Estimates from a network trained on simulations for possibly hypothetical materials (not calculations).

With ML-r2SCAN+rVV10, we obtain for a PdBi₂ contact to ML BiOI a rigid work of separation of 0.29 J m⁻².
With an ML model of a dielectric-dependent hybrid+SOC, we obtain for a PbTiO₃/YGaO₃ heterostructure, strained to NdScO₃ (001) (remark: this method failed a lab check) a conduction band offset ΔE_c (positive if lower in PbTiO₃) of 2.01 eV.
With ML-r2SCAN+rVV10 with HSE06 band edges, we obtain for orthorhombic FeAl₆(001) on top of tetragonal ZnF₂(100) (remark: this method failed a lab check) a barrier height Φ_Bn of 0.90 eV.
Calculations on a vacant barium site (Va_Ba) in W₃Ba₄S₇ (Fm3̄m) (in the growth that favours it most) with ML-r2SCAN+rVV10 with HSE06 band edges (remark: further charges may be stable) yield a midgap formation energy of 0.56 eV.
Calculations on Ti₈SiGe₃O₂₄ (Fdd2) with ML-r2SCANh yield a static k value of 39.2.
With ML-r²SCAN, we obtain for the (131̄) face of Lu₁₅N₁₆ (P1̄) an E_vac − E_F of 3.82 eV.
With an ML model of a dielectric-dependent hybrid+SOC, we obtain for a β-In₀.₅Al₀.₅GaO₃/β-Al₀.₅In₀.₂₅Ga₁.₂₅O₃ heterostructure, strained to β-Ga₂O₃ (2̄01) (remark: this method failed a lab check) a conduction band offset ΔE_c (positive if lower in β-Al₀.₅In₀.₅GaO₃) of 0.17 eV.
With ML-r2SCAN with HSE06 band edges, we obtain for the interface between Mo₂S₃ and BeTe(110) (remark: this method failed a lab check) a barrier height Φ_Bn of 2.00 eV.
Calculations on Ru/V site exchange in Ru₃FeV₄Mn₂ (Pm3̄m) (charge: 0) with ML-r²SCAN yield an energy required to interchange two atoms on nearby lattice sites of 0.32 eV.
With ML-r2SCAN+rVV10 with HSE06 band edges, we obtain for cubic HfC(100) on top of tetragonal AgAlSe₂(101) (remark: this method failed a lab check) a barrier height Φ_Bn of 1.17 eV.
With ML-r2SCAN+rVV10, we obtain for Cs4TeS (I-4m2) an estimated electronic band gap of 2.06 eV.
With ML-r²SCAN, we obtain for the (010) face of Zn₃Au₂ (Cmcm) a ΔE_H* (r2SCAN) of 0.24 eV.
Calculations on a substitutional bromine impurity at the sulfur site (Br_S) in SiSeS (Cmmm) with ML-HSE06 (remark: further charges may be stable) yield a (+1/0) donor level above the valence band of 1.70 eV.
With ML-r²SCAN, we obtain for the interface between CaSn₃ and AlGaAs₂(001) an interface energy of -0.05 J m⁻².
Calculations on an Al₀.₅In₀.₅P/GaSb₀.₂₅As₀.₇₅ heterostructure, strained to Si₀.₅Ge₀.₅ (001) with ML-HSE06+SOC (remark: this method failed a lab check) yield a conduction band offset ΔE_c (positive if lower in In₀.₅Al₀.₅P) of 0.02 eV.
With ML-r²SCAN, we obtain for the interface between MgCu₂ and InP(001) an interface energy of 0.36 J m⁻².